{"formula": "tetragonal ZrTi6ThO16", "sg": "No. 111", "xc": "ML-DFT-r2SCAN", "cohesive energy [eV/atom]": 7.02}